Estimates from a network trained on simulations for possibly hypothetical materials:

When the molybdenum iridium silicide MoIrSi [Pnma, no. 62] is calculated with ML-r2SCAN meta-GGA, the plasma frequency is 1.99 eV.
We ran ML-r2SCAN meta-GGA on NbNi2Mg3 intermetallic [P4/mmm, no. 123] and found that its plasma frequency is 4.60 eV.
When Ba2Ti3Mn4Ga5Cu [C2, no. 5] is calculated with ML-r2SCAN meta-GGA, the plasma frequency is 1.68 eV.
We ran ML-r²SCAN, from the Fermi surface on Si2Ni3Pt2Rh [Pc, no. 7] and found that its mean plasma frequency is 3.10 eV.